Machine-learning estimates, not calculations

compound	theory	remark	work of separation [J/m2]
rhombohedral Ti5Al2C3(0001) with a hexagonal MoP(10-11) overlayer	ML-r2SCAN+rVV10	-	4.5
Fm-3m Rh(100) on P-4m2 Si3Ge(110) [diamond structure (100)]	ML-r2SCAN+rVV10	this method failed a lab check: work of separation	5
NaCl-type NaI(110) with a Nowotny–Juza LiZnP(110) overlayer	ML-r2SCAN+rVV10	-	0.3
hexagonal AlB2(0001) with an orthorhombic ZrPtGe(001) overlayer	ML-r2SCAN+rVV10	-	3.6
Fm-3m Cu(100) on P21/c Ba2Bi2O5(100)	ML-r2SCAN+rVV10	this method failed a lab check: work of separation	1
orthorhombic ScGe2(010) with an α-Ti3SiC2(0001) overlayer	ML-r2SCAN+rVV10	-	4.7
C2/c LaNbO4(22-1) on Pmn21 Ag3PSe4(010)	ML-r2SCAN+rVV10	-	0.7
hexagonal CdS(10-10) with a rhombohedral RbYS2(11-20) overlayer	ML-r2SCAN+rVV10	-	0.7